Values estimated by a neural network

[ML-DFT-r2SCAN] ZnScAlO₄ (P2/m, no. 10): mean lattice thermal conductivity with one isotope of each element at 300 K by the Boltzmann equation in r2SCAN = 11.8 W/(m K)
[ML-DFT-r2SCAN] Zn2PBr (Pna21), temperature: 300: mean lattice thermal conductivity with one isotope of each element at 300 K by the Boltzmann equation in r2SCAN = 0.80 W/(m K)
[ML-r2SCAN+rVV10] ScZnSb₃Te₆Se (R3m, no. 160), temperature: 300: mean lattice thermal conductivity with one isotope of each element at 300 K by the Boltzmann equation in r2SCAN = 1.30 W/(m K)
[ML-r2SCAN+rVV10] Ca13AlCr2N13 (C2/m): mean lattice thermal conductivity with one isotope of each element at 300 K by the Boltzmann equation in r2SCAN = 3.06 W/(m K)
[ML-r2SCAN+rVV10] RbPrO₂ (R3̄m, no. 166), for T = 300 K: isotopically pure lattice thermal conductivity = 5.8 W/(m K)
[ML-DFT-r2SCAN] Ca4SbPO (I4mm), at 300 K: isotopically pure lattice thermal conductivity = 2.97 W/(m K)
[ML-r2SCAN+U] Sc₂FeSbO₇ (Imma, no. 74), for T = 300 K: isotopically pure lattice thermal conductivity = 2.93 W/(m K)
[ML-DFT-r2SCAN] In2TiO5 (I41/amd): mean lattice thermal conductivity with one isotope of each element at 300 K by the Boltzmann equation in r2SCAN = 4.9 W/(m K)
[ML-r2SCAN+rVV10] KLi₃Al₄Se₆ (C2/m, no. 12): mean lattice thermal conductivity with one isotope of each element at 300 K by the Boltzmann equation in r2SCAN = 2.21 W/(m K)
[ML-r2SCAN+rVV10] PbTiO3 (Pmma), at 300 K: isotopically pure lattice thermal conductivity = 3.6 W/(m K)
[ML-r2SCAN+rVV10] Cd₆Se₃SO₂ (P1̄, no. 2), for T = 300 K: isotopically pure lattice thermal conductivity = 1.19 W/(m K)
[ML-r2SCAN+rVV10] TlCrP2Se7 (C2), at 300 K: isotopically pure lattice thermal conductivity = 0.47 W/(m K)